Output of a DFT surrogate for known or invented materials:

Crystal	Method	Remark	Work of separation [J/m²]
Ni2Si(100) [Pnma]/WS2(0001) [P63/mmc] stack	ML-r2SCAN+rVV10	this method failed a lab check	1.2
MgSe(100) [Fm-3m]/SrTiN2(001) [P4/nmm] stack	ML-r2SCAN+rVV10	this method failed a lab check	0.8
Al(111) [Fm-3m]/Ru(10-11) [P63/mmc] stack, lattice match 3	ML-r2SCAN+rVV10	this method failed a lab check	5.0
CdF2(111) [Fm-3m]/Co(111) [Fm-3m] stack	ML-r2SCAN+rVV10	this method failed a lab check	1.3
Ta2Ni(101) [I4/mcm]/NdCd(100) [Pm-3m] stack	ML-r2SCAN+rVV10	this method failed a lab check	3.3
Ca3Ti2O7(110) [Cmc21]/Cu(111) [Fm-3m] stack	ML-r2SCAN+rVV10	this method failed a lab check	1.2
Sb2Te(0001) [P-3m1]/Mg(10-10) [P63/mmc] stack, lattice match 3	ML-r2SCAN+rVV10	this method failed a lab check	0.8
SnSe(100) [Pnma]/Rb2ZnCl4(001) [Pnma] stack	ML-r2SCAN+rVV10	this method failed a lab check	0.2